Predictions of a model fitted to DFT for materials that may not exist:

When Ca$_{3}$H$_{9}$La (space group Cm, no. 8) is calculated with ML-r2SCAN meta-GGA, the predicted band gap is 1.98 eV.

We ran ML-rev-vdW-DF2 on BiS$_{9}$Y$_{5}$ (space group P6$_{5}$22, no. 179) and found that its predicted band gap is 1.87 eV.